compound; symmetry; functional; result
Hf2AuAl3; R-3m; ML-DFT-r2SCAN; spin-orbit-corrected cohesive energy E_coh 4.99 eV atom⁻¹
RuAl(111) [Pm-3m]/Ta3S2(010) [Aem2]; -; ML-r2SCAN+rVV10; contact potential difference V_CPD -0.38 eV